Q: What does ML-r²SCAN and r²SCAN+rVV10 give for orthorhombic K2AuSb (potassium gold antimonide) in Cmcm?
A: The εs is 11.7.

Task: estimate the ML-r²SCAN and r²SCAN+rVV10 result for monoclinic BaYAuSe3 (barium yttrium gold selenide) in C2/m.
Answer: εs 17.0

Q: What does ML-r²SCAN and r²SCAN+rVV10 give for tetragonal Cs3Zn6Br5Cl10 in I4/mcm?
A: The εs is 5.89.

Task: estimate the ML-r²SCAN and r²SCAN+rVV10 result for orthorhombic Ca2SiSe4 in Pnma.
Answer: εs 8.0

Task: estimate the ML-r²SCAN and r²SCAN+rVV10 result for Sr16Zn3Si7Rh2C3O31 in R3m.
Answer: εs 12.6

Task: estimate the ML-r²SCAN result for NaCaScSi2O7 in P21/m.
Answer: εs 10.7

Q: What does ML-r²SCAN+U and HSE06 give for orthorhombic CrAsO4 in Cmcm?
A: The εs is 8.0.

Q: What does ML-r²SCAN+U+rVV10, with HSE06's ε∞ give for orthorhombic Fe3O4 (iron oxide) in Cmcm?
A: The εs is 36.2.

Task: estimate the ML-PBEsol+U result for monoclinic BiAlO3 (bismuth aluminum oxide) in P21.
Answer: εs 18.0

Q: What does ML-r²SCAN and r²SCAN+rVV10 give for orthorhombic KHoZnSe3 (potassium holmium zinc selenide) in Cmcm?
A: The εs is 11.2.

Q: What does ML-r²SCAN give for monoclinic Ba4Ac3La3Sb6O28 in Cc?
A: The εs is 19.4.

Q: What does ML-r²SCAN give for Li3NbO3 in Pnma?
A: The εs is 12.3.

Q: What does ML-r²SCAN+U and HSE06 give for trigonal SrZnFeF7 (strontium zinc iron fluoride) in P3m1?
A: The εs is 10.8.

Q: What does ML-r²SCAN+U, with HSE06's ε∞ give for tetragonal Ag2MnF6 (silver manganese fluoride) in P42/mnm?
A: The εs is 6.6.

Task: estimate the ML-r²SCAN result for orthorhombic SrZnS2 (strontium zinc sulfide) in Pmc21.
Answer: εs 12.0

Q: What does ML-r²SCAN+U and HSE06 give for triclinic KU2MnP3HO13 in P-1?
A: The εs is 10.4.

Q: What does ML-r²SCAN+rVV10 give for rhombohedral Cu3Bi4B2O12 in R-3c?
A: The εs is 23.6.

Q: What does ML-r²SCAN give for monoclinic HgH2PO4 in P21/c?
A: The εs is 7.8.

Task: estimate the ML-r²SCAN+U and HSE06 result for orthorhombic BaPb6O11 (barium lead oxide) in Cmcm.
Answer: εs 23.5

Q: What does ML-r²SCAN+U and HSE06 give for Fe2Mo6W3O26 in Pca21?
A: The εs is 11.4.

Q: What does ML-r²SCAN+rVV10 give for AlO(O2) in C2/m?
A: The εs is 5.74.

Q: What does ML-r²SCAN and r²SCAN+rVV10 give for Ba4Y2Te2S5 in P4/mbm?
A: The εs is 15.5.

Task: estimate the ML-r²SCAN result for SrCaTaNbO7 in P-1.
Answer: εs 40.5

Q: What does ML-r²SCAN give for orthorhombic Ga2Al2Ir2O9 (gallium aluminum iridium oxide) in Pbam?
A: The εs is 10.3.

Q: What does ML-r²SCAN and HSE06 give for monoclinic GaTa(PO4)2(SO4) in Cc?
A: The εs is 8.5.

Task: estimate the ML-r²SCAN and r²SCAN+rVV10 result for NiSb2Se4 in C2/m.
Answer: εs 32.8

Task: estimate the ML-r²SCAN result for wurtzite LiI.
Answer: εs 4.91

Q: What does ML-r²SCAN and r²SCAN+rVV10 give for hexagonal FrCdCl3 (francium cadmium chloride) in P63/mmc?
A: The εs is 8.0.

Task: estimate the ML-r²SCAN+U and HSE06 result for Al2RuVO6 in P1.
Answer: εs 14.1

Q: What does ML-r²SCAN and r²SCAN+rVV10 give for Ga3AsS3 in Cm?
A: The εs is 10.1.

Q: What does ML-r²SCAN and r²SCAN+rVV10 give for orthorhombic I2SO4 in Fddd?
A: The εs is 18.5.

Q: What does ML-r²SCAN and HSE06 give for triclinic Na3LiOsF9 (sodium lithium osmium fluoride) in P-1?
A: The εs is 6.34.